A fitted model's guesses for materials that may not exist (not first-principles results):

With ML-r²SCANh, we obtain for Cs6AlInCu2Se3N4 (space group I-4) an optical permittivity ε_opt of 4.35.
Calculations on Sr2Ru3O10 (space group P-1) with ML-HSE06 yield an optical permittivity ε_opt of 6.76.
With ML-r2SCAN, we obtain for Sr4ZrTi3O12 (space group #47) a r2SCAN electronic dielectric constant of 5.28.
With ML-HSE06, we obtain for Fr4Rb2Li2ThBr12 (space group #164) an optical permittivity ε_opt of 2.82.
Calculations on Lu3ScAg6As2O14 (space group P2/c) with ML-r2SCAN yield an optical permittivity ε_opt of 4.98.
Calculations on ZnTiO3 (space group Ima2) with ML-r2SCAN yield a r2SCAN electronic dielectric constant of 5.30.
With ML-HSEsol, we obtain for InS (indium monosulfide) (space group #58) an optical permittivity ε_opt of 7.81.
With ML-r2SCAN, we obtain for Sc8Al10O27 (space group #194) an optical permittivity ε_opt of 3.62.